## TaV3O4(PO4)4 (P4, no. 75)
ML-r²SCAN+U results
K0: 50 GPa

## V5RhGe2 (P-4m2, no. 115)
ML-r²SCAN results
K0: 211 GPa